Estimates for ideal, clean interfaces

DyNiSb (110) (F-43m) covered by Sc<sub>3</sub>InN (110) (Pm-3m) was studied in ML-estimated r2SCAN+rVV10 (remark: this method failed a lab check: work of separation), where its work of separation equals 2.35 J/m².
Cu<sub>2</sub>GeTe<sub>3</sub> (101) (Imm2) covered by K (110) (Im-3m) was studied in ML-estimated r2SCAN+rVV10, where its work of separation equals 0.91 J/m².
Sr<sub>4</sub>P<sub>2</sub>O (101) (I4/mmm) covered by CuAl<sub>2</sub> (110) (I4/mcm) was studied in ML-estimated r2SCAN+rVV10 (remark: this method failed a lab check: work of separation), where its work of separation equals 1.4 J/m².
Within ML-estimated r2SCAN+rVV10, Ge (110) (Fd-3m) covered by Ba<sub>3</sub>MgNb<sub>2</sub>O<sub>9</sub> (11-20) (P-3m1) is found to have a work of separation of 1.24 J/m².